1. rhombohedral Al3VO7 in #160: ML-HSE06 electronic part of the relative permittivity (εel) 3.16
2. rhombohedral Sn4Te7 in #148: ML-r²SCAN+rVV10 enthalpy of formation -0.15 eV/atom